# ML estimates (not simulated directly)

ML-r2SCAN+rVV10 run on monoclinic Cs₄OCl in C2/c finished: bulk modulus = 8.7 GPa
ML-r2SCAN+rVV10 run on Cs2CuTaSe4 in P1 finished: bulk modulus = 17.0 GPa
ML-r²SCAN run on rhombohedral V₂Sc₃MoLiN₆ in R3m finished: bulk modulus = 211 GPa
ML-LDA run on tetragonal ordered CuSe₀.₅S₀.₅ in P-4m2 finished: bulk modulus = 98 GPa
ML-r²SCAN run on tetragonal Cu₃Ca₅ in P4/mmm finished: bulk modulus = 30.0 GPa
ML-r²SCAN run on tetragonal Al₂ZnGeSb₄ in I-42m finished: bulk modulus = 54 GPa
ML-r2SCAN+rVV10 run on orthorhombic Ga₆Ca₆Se₁₁O₃ in Cmcm finished: bulk modulus = 50.7 GPa
ML-r2SCAN+rVV10 run on RaMnS2 in P21 finished: bulk modulus = 44.2 GPa
ML-r²SCAN run on orthorhombic Ta₂CoCu in Pmmn finished: bulk modulus = 205 GPa
ML-r²SCAN run on monoclinic Cr₅InS₈ in C2/m finished: bulk modulus = 61 GPa
ML-r²SCAN run on orthorhombic GaIr₂MgBa₂ in Ibam finished: bulk modulus = 41.4 GPa
ML-r²SCAN run on DyHf7Au4 in P-1 finished: bulk modulus = 123 GPa
ML-r2SCAN+rVV10 run on rhombohedral WMn₃O₆ in R3 finished: bulk modulus = 153 GPa
ML-r2SCAN+rVV10 run on RbLuZnTe3 in Cmcm finished: bulk modulus = 24.1 GPa
ML-r²SCAN run on orthorhombic TaLa₂ON₃ in Immm finished: bulk modulus = 176 GPa
ML-r²SCAN run on Zr2SiO in P4/mmm finished: bulk modulus = 161 GPa
ML-r²SCAN run on Sc4SiSe2 in Cmcm finished: bulk modulus = 83 GPa
ML-r²SCAN run on rhombohedral Rh₃Pt₃Ni₉Mn₄Li in R3m finished: bulk modulus = 188 GPa
ML-GGA-PBEsol run on tetragonal HfSbSe₂ in P4/mmm finished: bulk modulus = 82 GPa
ML-r²SCAN run on rhombohedral V₄As in R-3m finished: bulk modulus = 182 GPa
ML-r²SCAN run on triclinic Ti₃Bi₄S₁₂ in P-1 finished: bulk modulus = 34.3 GPa
ML-r2SCAN+U run on monoclinic Mn₃SiO₈ in C2/m finished: bulk modulus = 260 GPa
ML-r²SCAN run on hexagonal PtMg₄Fe in P-6 finished: bulk modulus = 72 GPa
ML-r2SCAN+rVV10 run on Na6Sr6Sb2Te3Se3F12 in P4/nmm finished: bulk modulus = 50.4 GPa